Estimates for ideal, clean interfaces

Calculations on a LuTaO4(010)/Na2O(111) junction with estimated r²SCAN+rVV10 yield an ideal work of separation of 0.55 J/m^2.